Predictions of a model fitted to DFT (not calculations):

At the ML-RPBE level, the (112) surface of ZrNiAs2 in P4/nmm shows an adsorption energy of atomic nitrogen at the GGA-RPBE level of 0.4 eV.
At the ML-RPBE level, the (310) surface of Mg3Sb4O12 in Im-3 shows a N2 adsorption energy (RPBE) of 1.7 eV.
At the ML model of the study of adsorption in HSE06 (starting from r2SCAN's structures) level, the (01-12) facet of rhombohedral BaTiO3 (barium titanium oxide) in R-3 shows an energy of hydrogen adsorption with the Heyd–Scuseria–Ernzerhof (HSE06) functional of 0.5 eV.
At the ML-r2SCAN level, the (211) facet of orthorhombic TaTi2V6C7 (tantalum titanium vanadium carbide) in Amm2 shows a ΔE_F* (r2SCAN) of -2.3 eV.
At the ML-RPBE level, the (100) tetragonal intermetallic MnRuTaSn surface in P4_2/mmc shows an adsorption energy of atomic oxygen at the GGA-RPBE level of -1.5 eV.
At the ML-RPBE level, the (0001) rhombohedral Y4C2Se surface in R-3m shows an OH adsorption energy (RPBE) of -2.5 eV.
According to ML-BEEF-vdW, on RPBE's structures, the (013) surface of BPt2 in Pnma has a BEEF-vdW oxygen adsorption energy E_ads of -0.4 eV.
At the ML model of the study of adsorption in HSE06+D4 (starting from r2SCAN+rVV10's structures) level, the (001) tetragonal intermetallic CaHfAl4Ga4 surface in I-4m2 shows an energy of adsorption of CO from the D4-corrected HSE06 hybrid functional of -0.9 eV.
According to ML-r2SCAN, the (001) surface of CaCu6In2 in P4/mmm has a ΔE_C* (r2SCAN) of 3.4 eV.
At the ML model of the study of adsorption in HSE06+D4 (starting from r2SCAN's structures) level, the (021) orthorhombic Mo4NH2 surface in Pbam shows a HSE06+D4 adsorption energy of hydrogen of -1.1 eV.
At the ML model of the study of adsorption in HSE06+D4 (starting from r2SCAN's structures) level, the (100) surface of Pt2As in I4/mmm shows a HSE06+D4 adsorption energy of hydrogen of -0.5 eV.
According to an ML model of the study of adsorption in HSE06+D4 (starting from r2SCAN's structures), the (0001) facet of hexagonal Zr2Ta3Si (zirconium tantalum silicide) in P6_3/mmc has a HSE06+D4 adsorption energy of hydrogen of -1.2 eV.
At the ML model of the study of adsorption in HSE06 (starting from r2SCAN's structures) level, the (11-20) trigonal Y3Al8Zn11In8CoNi8 surface in P-3m1 shows an energy of hydrogen adsorption with the Heyd–Scuseria–Ernzerhof (HSE06) functional of -0.6 eV.
At the ML model of the study of adsorption in HSE06+D4 (starting from r2SCAN+rVV10's structures) level, the (001) surface of MnCoSn4 in I4/m shows an energy of adsorption of CO from the D4-corrected HSE06 hybrid functional of -1.1 eV.
At the ML-RPBE level, the (001) orthorhombic intermetallic TaNi surface in Pmma shows an adsorption energy of atomic hydrogen at the GGA-RPBE level of -0.6 eV.
According to ML-RPBE, the (012) orthorhombic intermetallic BaIn surface in Pmma has an adsorption energy of atomic nitrogen at the GGA-RPBE level of 0.1 eV.